In place of calculations or measurements, all entries below give a machine-learned model's estimate of what the named method would yield. Some random noise has been added.

If ML-r2SCAN is used for a single Pt interstitial at the junction of W (bcc) and Si(111) (remark: an idealized interface), the resulting segregation energy (dopant energy at the best interface site minus that inside the semiconductor) is about -2.35 eV.
For the CoAl(110)/Hf-ended HfB2(0001) (aluminium diboride structure) boundary decorated with 4.7 atoms of B per square nanometre (remark: this method has passed no lab check, and failed one on pairs that react), ML-r2SCAN+rVV10 gives the relaxed adhesion energy (work per area to split the interface, minimized over which surface keeps the impurity) as 5.0 J/m2.
At the ML-r2SCAN+rVV10 level, the work of adhesion (energy per area to part the interface into relaxed surfaces, leaving the impurity where the energy is lower) for an interface holding an amount of Cr equivalent to 2.14 ML between Sb(0001) and MnP-type NiSi(111) (remark: this method has passed no lab check, and failed one on pairs that react) is 2.50 J/m².
For the binding energy (drop in energy from two distant neutral defects to one neutral pair) of the nearest-neighbour configuration of O at an interstitial site and Pd on the Ge sublattice in Ge (Fd-3m), ML-HSE06 yields about 0.58 eV.
For the AgMg(110)/LaScO3(100) (orthorhombic perovskite structure) interface with B at a dose of 4.4e14 cm^-2 (remark: this method failed a lab check: a work of adhesion's change between two substrates), the work of adhesion (energy per area to part the interface into relaxed surfaces, leaving the impurity where the energy is lower) at the ML-r2SCAN+rVV10 level of theory is 1.2 J/m2.
The predicted interfacial dopant segregation energy for Pt at an interstitial site at the interface between Hf5Ge3 and Si(110) (remark: an idealized interface), using ML-r2SCAN, is -3.4 eV.
[ML-r2SCAN+rVV10] The relaxed separation work for TiN(001) deposited over 8.2 atoms/nm² of Mn on Mo-ended Mo2B(001) (CuAl2 structure) (remark: this method has passed no lab check, and failed one on pairs that react) is about 3.78 J/m2.
The predicted pair binding energy (neutral charge states, negative if unbound) for interstitial Pd as a nearest neighbour of the Bi_Ge substitutional defect in SiGe, ordered as zinc blende (the real alloy is random), using ML-HSE06, is 0.30 eV.
Next is the Ba_Si substitutional defect as a nearest neighbour of one Br atom in place of a host Si atom in silicon, where ML-HSE06 puts the pairing energy (isolated neutral defects minus neutral pair, positive if bound) at 3.7 eV.
When the 1NN complex of an extra Ta atom between lattice sites with substitutional Re in Si is treated with ML-HSE06, the pair stabilization energy (energy saved by combining two neutral defects into a neutral complex) is about 1.94 eV.
In this work, the total complex binding energy (summed formation energies of the neutral constituents minus that of the neutral cluster) for a cluster of two Al and one Be substituted next to a vacancy in germanium at the ML-HSE06 level is 1.5 eV.
Modelling the first-neighbour pair formed by S substituting for O and one Re atom in place of a host Be atom in BeO (P63mc) with ML-HSE06, one finds that the binding energy (separated minus paired, all defects neutral) is 0.79 eV.
If ML-HSE06 is used for the nearest-neighbour configuration of a single Cl interstitial and the Cl interstitial in rutile GeO2 (remark: all defects neutral), the resulting pairwise binding energy is about 0.91 eV.
